Machine-learned estimates follow: all values approximate what the named method would give, and none is a calculation or measurement. Some random noise has been added.

Estimated Eb (positive means attraction) for neutral pair from neutral constituents for a nearest-neighbor Scᵢ–Y_Si pair in zinc-blende SiGe (F-43m, No. 216, an ordered alloy) (surrogate HSE06 hybrid DFT): 2.43 eV.
In the case of Cu replacing Ge adjacent to As replacing Si in zincblende SiGe (an ordered alloy), the complex binding energy for neutral pair from neutral constituents (positive if bound) from surrogate HSE06 hybrid DFT is 1.4 eV.
We consider a complex of a vanadium substitutional on germanium and cobalt at an interstitial site in zinc-blende SiGe (F-43m, modeled as an ordered alloy), for which the surrogate HSE06 hybrid DFT binding energy (positive if they attract) (between neutral defects) is 1.0 eV.
For a system consisting of S on Si's site next to interstitial vanadium in zinc-blende SiGe (F-43m, an ordered alloy), the surrogate HSE06 hybrid DFT complex binding energy (neutral pair from neutral constituents, positive = bound) is 1.32 eV.
Within surrogate HSE06 hybrid DFT, the total neutral-cluster binding energy for a vacant site bordered by two Sn and two Ga in substitutional positions in diamond-cubic Ge comes to 2.3 eV.
For an interstitial O atom added to the Be3V cluster in diamond-cubic germanium, the sequential binding energy (energy with which the preformed neutral cluster holds one further neutral interstitial) expected from surrogate HSE06 hybrid DFT is 3.2 eV.
We consider F on Ge's site next to interstitial Hf in diamond-cubic Ge (Fd-3m), for which the surrogate HSE06 hybrid DFT binding energy (positive if they attract) (between neutral defects) is 2.6 eV.
The predicted trap binding energy (last interstitial only, all species neutral, positive if trapped) for the defect in α-Ge made by adding an interstitial Ag atom to the dopant-decorated vacancy Sn3V, using surrogate HSE06 hybrid DFT, is about 2.6 eV.
For the total binding energy (energy released on assembling the neutral cluster from isolated neutral defects) for a dopant-vacancy complex of composition Be3ZnV in α-germanium, the surrogate HSE06 hybrid DFT value is 2.5 eV.
Note on diamond-cubic Ge (Fd-3m) containing one Pd atom in an interstitial position attached to a vacant site bordered by one Sn in substitutional positions: incremental binding energy (separate cluster and interstitial minus the combined complex, all neutral) with surrogate HSE06 hybrid DFT is 2.4 eV.
At the surrogate HSE06 hybrid DFT level, the pair binding energy for neutral pair from neutral constituents (positive means attraction) for interstitial S adjacent to a substitutional Fe atom in α-germanium is 1.2 eV.
The surrogate HSE06 hybrid DFT result for the capture energy (drop in energy on adding one neutral interstitial to the neutral cluster) of the defect in diamond cubic elemental silicon made by adding a single Ti interstitial to a single As2V defect is about 2.4 eV.
For reference, the surrogate HSE06 hybrid DFT complex binding energy (positive if bound) for neutral pair from neutral constituents for the Feᵢ-H_Ge complex in diamond-cubic Ge (Fd3̄m, cubic) is 3.1 eV.
Here the capture energy (drop in energy on adding one neutral interstitial to the neutral cluster) for diamond cubic Si (Fd-3m) containing one Mn atom in an interstitial position attached to a vacancy with three C on neighbouring lattice sites is given by surrogate HSE06 hybrid DFT as 3.0 eV.
With surrogate HSE06 hybrid DFT, the incremental binding energy (separate cluster and interstitial minus the combined complex, all neutral) for the defect in diamond cubic Si made by adding an extra W atom between lattice sites to a complex of one vacancy and four Mg on adjoining lattice sites is 2.3 eV.
Within surrogate HSE06 hybrid DFT, the binding energy (positive if they attract) (between neutral defects) for Fe incorporated on the Si sublattice paired with Sb incorporated on the Si sublattice (Fe_{Si}–Sb_{Si}) in zinc blende SiGe (alloy in an ordered configuration) comes to about 1.3 eV.
Using surrogate HSE06 hybrid DFT, we find that the binding energy for neutral defects (positive means attraction) for a vacancy of Ge next to Ru on Ge's site in diamond-cubic Ge (Fd-3m) is about 1.68 eV.
